Estimates, from a fitted model

Columns: ML-estimated characteristic Debye temperature [kelvin]; ML-estimated volume per atom [Å³]; ML-estimated melting point [K]
ErMn6Sb4 268, 19.31, 1336
Ag3As7Ca3Zn6 268, 20.2, 1306
Ce5Ga2Fe9Co8Pd 277, 14.88, 1273
Ga2GeO4 353, 13.72, 1319
HoRh6Ge5Ga (P6/mmm) 355, 15.46, 1674
Fe0.81Rh1.19 390, 13.42, 1729
Co2.09Mn0.9494Fe0.0606Ge0.9 429, 11.75, 1586
La2Ge 211, 30.5, 1712